# Surrogate-model predictions for possibly hypothetical materials

formula; method; remark; valence offset (film less substrate) [eV]
cubic SiGe(110) on top of orthorhombic SrV₂O₆(101); ML-r2SCAN+rVV10 with HSE06 band edges; -; 3.53
cubic SrO(100) on top of cubic Ge(111); ML-r2SCAN+rVV10 with HSE06 band edges; -; -2.99
hexagonal AcCl₃(101̄0) on top of tetragonal CaO₂(001), coincidence cell 2; ML-r2SCAN+rVV10 with HSE06 band edges; -; -1.59
tetragonal ZnSnP₂(110) on top of monoclinic Cu₂GeS₃(010); ML-r2SCAN+rVV10 with HSE06 band edges; -; -0.25
Pnma GdScO3(100) on I41/a SrMoO4(001); ML-r2SCAN+rVV10 with HSE06 band edges; 4f levels left out; 1.26
P43212 Cu2S(102) on Fd-3m Ge(111), fit 2; ML-r2SCAN+rVV10 with HSE06 band edges; -; -0.92
B1 MgO(100) on top of tetragonal CuInSe₂(101), coincidence cell 2; ML-r2SCAN+rVV10 with HSE06 band edges; -; -1.28
cubic ZnS(110) on top of cubic GaAs(100); ML-r2SCAN+rVV10 with HSE06 band edges; -; -1.41
C2/c V2Se9(110) on Immm CsS(101), fit 2; ML-r2SCAN+rVV10 with HSE06 band edges; -; -0.30
tetragonal CuAlS₂(101) on top of cubic ZnS(110); ML-r2SCAN+rVV10 with HSE06 band edges; -; 0.81
cubic LiBr(110) on top of cubic Ca₃BiN(110); ML-r2SCAN+rVV10 with HSE06 band edges; -; -4.71
monoclinic LuTaO₄(010) on top of tetragonal MgF₂(101); ML-r2SCAN+rVV10 with HSE06 band edges; -; 1.99